amorphous In5Se58Te37 | ML-r2SCAN+rVV10 (remark: a learned potential made the glass) | dens. 5.1 g/cm3